# Machine-learning estimates for real and hypothetical materials

compound & space group & functional & remark & result \\
\hline
Ca2YPaN4 & P2/m & ML-DFT-r2SCAN & - & hole mass 1.0 m_e \\
amorphous (ZrO$_2$)$_{0.59}$(MgO)$_{0.33}$(SiO$_2$)$_{0.08}$ & - & ML-r2SCAN+rVV10 & a learned potential made the glass & formation energy -3.4 eV/atom \\
Bi8Te5Se5S2 & P21 & ML-DFT-r2SCAN & - & predicted band gap 0.9 eV \\
Ca2YNbO6 & P21/c & ML-DFT-HSE06 & - & electronic permittivity 4.0 \\
Ga$_{0.8125}$Al$_{0.1875}$As/In$_{0.1875}$Al$_{0.25}$Ga$_{0.5625}$As$_{0.3125}$Sb$_{0.6875}$ heterojunction on Al$_{0.8125}$Ga$_{0.1875}$Sb(001) & - & ML-HSE06 + SOC & this method failed a lab check & hole barrier from the first layer into the second -0.1 eV \\
Re$_4$TcC$_3$ & P$\bar{6}$m2 & ML-DFT-r2SCAN & - & shear modulus 249 GPa \\
BiYS3 & P21/m & ML-r2SCAN and r2SCAN+rVV10 & - & static dielectric constant 24 \\
Cd0.1875Zn0.8125O/AlN on Al0.25Ga0.75N(10−10) & - & ML-HSE06 + SOC & this method failed a lab check & hole barrier from the first layer into the second 0.9 eV \\